Estimates from a network trained on simulations for real and hypothetical materials (not first-principles results)

sodium indium nickel oxide (Na3In3NiO8) [R-3m]
functional: ML-r2SCAN shifted to the HSE06 gap
estimated E_onset − Eg: 0.43 eV

cesium nickel fluoride (Cs2NiF5) [P4/mmm]
functional: ML-r2SCAN+U shifted to the HSE06 gap
estimated E_onset − Eg: 0.85 eV

C7H11ClIrN2O [P-1]
functional: ML-r2SCAN+rVV10 shifted to the HSE06 gap
estimated E_onset − Eg: 0.04 eV

C2H8MgCl2N4S2 [Pmn21]
functional: ML-r2SCAN+rVV10 shifted to the HSE06 gap
estimated E_onset − Eg: 0.13 eV

francium lead chromium chloride (FrPbCrCl6) [P1]
functional: ML-r2SCAN+U+rVV10 shifted to the HSE06 gap
estimated E_onset − Eg: 0.11 eV

ZnAsI [Cmcm]
functional: ML-r2SCAN+rVV10 shifted to the HSE06 gap
estimated E_onset − Eg: 0.51 eV

calcium cobalt vanadium oxide (Ca2CoVO6) [P21/m]
functional: ML-r2SCAN+U shifted to the HSE06 gap
estimated E_onset − Eg: 0.12 eV

rubidium strontium zinc selenide (Rb2SrZn2Se4) [C2/m]
functional: ML-r2SCAN+rVV10 shifted to the HSE06 gap
estimated E_onset − Eg: 0.15 eV

zirconium molybdenum oxide (Zr5Mo2O12) [C2]
functional: ML-r2SCAN+U shifted to the HSE06 gap
estimated E_onset − Eg: 0.14 eV

cesium niobium antimonide (Cs6NbSb4) [Aem2]
functional: ML-r2SCAN+rVV10 shifted to the HSE06 gap
estimated E_onset − Eg: 0.17 eV

sodium calcium bromide (Na2CaBr4) [I4/mmm]
functional: ML-r2SCAN+rVV10 shifted to the HSE06 gap
estimated E_onset − Eg: 0.10 eV

lanthanum bismuth scandium oxide (LaBi16Sc15O48) [R3]
functional: ML-r2SCAN shifted to the HSE06 gap
estimated E_onset − Eg: 0.18 eV